| Formula | Symmetry | Case | Theory | Remark | Result |
|---|---|---|---|---|---|
| GdMg2VN4 | P3121 | temperature: 300 | ML-r2SCAN | - | Tr(κ_L)/3 of the isotopically pure material at 300 K (BTE, r2SCAN functional) 3.6 W/mK |
| AcIrPuS6 | P312 | - | ML-r2SCAN | - | m_h 2.58 m₀ |
| La2WRe3 | No. 166 | (21-31) facet | ML-r2SCAN | - | vacuum work function 2.87 eV |
| Zr2Rh2GeTe | No. 115 | - | ML-r²SCAN+rVV10 | - | Tr(κ_L)/3 of the isotopically pure material at 300 K (BTE, r2SCAN functional) 15.7 W/mK |
| Pm-3m ThTe(100) on Fd-3m ZnRh2O4(111) | - | - | ML-r²SCAN+rVV10 with HSE06 band edges | this method failed a lab check | Schottky barrier Φ_n 0.68 eV |
| Hf–Si–Zr–O–N glass (24.7 at.% Hf, 9.1 at.% Si, 1 at.% Zr, 56 at.% O and 9.1 at.% N) | - | - | ML-r²SCAN+rVV10 | a learned potential made the glass | energy of formation ΔE_f -3.21 eV atom⁻¹ |
| Ag2MoBr6 | No. 148 | - | ML-r²SCAN+rVV10 | - | ω_p 0.96 eV |
| Rb4Sc3CrO8 | R-3m | - | ML-r²SCAN+U | - | conduction-band effective mass 1.45 m₀ |
| Hf7AlGa4Pd6 | No. 123 | - | ML-r2SCAN | - | ω_p 3.15 eV |
| Al alloyed with Rh (T = 750 K) | - | - | ML-r2SCAN | - | grain-boundary segregation free energy ΔG_seg -0.51 eV |
| Ba16OSe15 | No. 42 | - | ML-r2SCAN | - | estimated band gap 2.35 eV |
| Y5O7 | C2/m | (010) surface | ML-r²SCAN+rVV10 | - | surface energy σ 1.57 J m⁻² |
| NaAl(SO4)2 | No. 12 | (31-1) facet, from the bulk band edges | ML-r2SCAN | - | VBM depth below vacuum 8.41 eV |
| Fm-3m ThO2(110) on C2/m Ga2O3(100) | - | - | ML-r²SCAN+rVV10 with HSE06 band edges | - | valence band discontinuity ΔE_v (positive if higher in ThO2) 0.49 eV |
| CaAl2Te3O13 | No. 11 | - | ML-r2SCAN | - | bulk modulus 140 GPa |
| MgFeMoO4 | No. 74 | - | ML-r²SCAN+U | - | m_h 2.67 m₀ |
| SrVO2(SeO3)F | No. 61 | Cl-for-O substitution (Cl_O) | ML-r²SCAN with HSE06 band edges | further charges may be stable | charge-state transition level (+1/0) referenced to the VBM 2.88 eV |
| C16H22N8NiO10 | No. 2 | - | ML-r²SCAN+rVV10 | - | conduction-band effective mass 8.5 m₀ |
| ML ZrSe3 supported on PtTe2 | - | - | ML-r²SCAN+rVV10 | - | energy per unit area to separate the interface into unrelaxed slabs 0.40 J m⁻² |
| ML WSSe (Se side down) supported on Rh(111) | - | - | ML-r²SCAN+rVV10 | - | energy per unit area to separate the interface into unrelaxed slabs 1.23 J m⁻² |
| BaSr2Se4S2 | No. 3 | - | ML-HSE06 | - | electronic part of the relative permittivity (ε_el) 5.66 |
| wurtz-stannite Ag2ZnSiS4 | - | - | ML-TASK | - | estimated band gap 2.82 eV |
| AlZn2Cu2Ru2 | No. 139 | - | ML-r2SCAN | - | estimated band gap 0.00 eV |
| C6H4BrNO3 | P21/c | B on N's site | ML-r²SCAN with HSE06 band edges | further charges may be stable | acceptor ionization energy (0/−1) 1.88 eV |